Surrogate-model predictions

Crystal & Method & Remark & Work of separation [J/m²] \\
\hline
film of NbB$_2$ (0001) [P6/mmm] on MnAl (001) [P4/mmm] & surrogate r²SCAN+rVV10 & - & 5.21 \\
film of Ni$_2$Si (101) [Pnma] on Ti (10$\bar{1}$0) [P6$_3$/mmc] & surrogate r²SCAN+rVV10 & - & 4.65 \\
film of LiPb (10$\bar{1}$1) [R$\bar{3}$m] on W$_2$C (010) [Pbcn] & surrogate r²SCAN+rVV10 & - & 2.62 \\
film of Zr (10$\bar{1}$0) [P6$_3$/mmc] on LaSb (100) [Fm$\bar{3}$m] & surrogate r²SCAN+rVV10 & - & 2.02 \\
P63/mcm Ta5N6(0001) on I4/mmm SrGa4(112) & surrogate r²SCAN+rVV10 & - & 2.14 \\
film of BaNbO$_3$ (100) [Pm$\bar{3}$m] on As$_2$Te$_3$ (100) [C2/m] & surrogate r²SCAN+rVV10 & this method failed a lab check: work of separation & 0.82 \\
film of Cu$_3$Al (100) [Pmmn] on Cu$_2$ZnGeSe$_4$ (101) [I$\bar{4}$2m] & surrogate r²SCAN+rVV10 & this method failed a lab check: work of separation & 1.53 \\
film of Ti$_2$AlN (0001) [P6$_3$/mmc] on ZnTiO$_3$ (0001) [R$\bar{3}$] & surrogate r²SCAN+rVV10 & this method failed a lab check: work of separation & 3 \\
film of Zn (0001) [P6$_3$/mmc] on NaLuS$_2$ (10$\bar{1}$4) [R$\bar{3}$m] & surrogate r²SCAN+rVV10 & this method failed a lab check: work of separation & 0.63 \\
Re (0001)–cubic perovskite-type SrMoO$_3$ (110) interface & surrogate r²SCAN+rVV10 & this method has passed no lab check, and failed one on pairs that react & 2.49 \\
HfO2 (010) (Pbca)/Cs2PtCl6 (100) interface & surrogate r²SCAN+rVV10 & - & 0.22 \\
film of SrGa$_2$Te$_4$ (010) [Cccm] on ZnWO$_4$ (110) [P2/c] & surrogate r²SCAN+rVV10 & - & 0.83 \\
film of TiRu (100) [Pm$\bar{3}$m] on HgF$_2$ (110) [Fm$\bar{3}$m] & surrogate r²SCAN+rVV10 & this method failed a lab check: work of separation & 5.27 \\
film of NbPd$_3$ (112) [I4/mmm] on ZnS (110) [F$\bar{4}$3m] & surrogate r²SCAN+rVV10 & this method failed a lab check: work of separation & 1.75 \\
film of NdAlO$_3$ (10$\bar{1}$1) [R$\bar{3}$c] on PbSb$_2$O$_6$ (11$\bar{2}$0) [P$\bar{3}$1m] & surrogate r²SCAN+rVV10 & - & 1.8 \\
film of ScNi$_2$ (111) [Fd$\bar{3}$m] on ZnTiO$_3$ (0001) [R$\bar{3}$] & surrogate r²SCAN+rVV10 & this method failed a lab check: work of separation & 3.78 \\
film of ScAl$_3$ (111) [Pm$\bar{3}$m] on Ti$_3$AlN (100) [Pm$\bar{3}$m] & surrogate r²SCAN+rVV10 & - & 2.52 \\
film of Ni$_2$Si (101) [Pnma] on RuAl (111) [Pm$\bar{3}$m] & surrogate r²SCAN+rVV10 & - & 4.46 \\
film of Cu (111) [Fm$\bar{3}$m] on RuO$_2$ (100) [P4$_2$/mnm] & surrogate r²SCAN+rVV10 & - & 2.03 \\
film of ZnSnP$_2$ (101) [I$\bar{4}$2d] on Ga$_2$O$_3$ (100) [C2/m] & surrogate r²SCAN+rVV10 & - & 0.39 \\
film of ZnAs$_2$ (100) [P2$_1$/c] on ZnSe (100) [F$\bar{4}$3m] & surrogate r²SCAN+rVV10 & - & 0.64 \\
film of Cs$_2$ZrCl$_6$ (110) [Fm$\bar{3}$m] on Ag$_4$SiO$_4$ (111) [P4$_2$/n] & surrogate r²SCAN+rVV10 & - & 0.39 \\
film of GdAlO$_3$ (100) [Pnma] on HfSe$_3$ (001) [P2$_1$/m] & surrogate r²SCAN+rVV10 & - & 0.72 \\
Pa-3 PdAs2(100) on P4/mmm NbRu(110) & surrogate r²SCAN+rVV10 & - & 3.33 \\